Estimated by a model fitted to DFT

{"compound": "monoclinic HfO2", "space_group": "P21/c", "system": "nearest-neighbour configuration of N at a site normally held by O and the Cr interstitial", "method": "surrogate HSE06", "remark": "shallow levels aren't counted", "ε(+2/+1) measured down from the conduction band edge [eV]": 3.22}
{"compound": "4H-SiC", "system": "interstitial Fe atom with substitutional Mg on the C site as its nearest neighbour", "method": "ML-predicted HSE06", "binding energy at E_F = the conduction band's bottom [eV]": 0.8}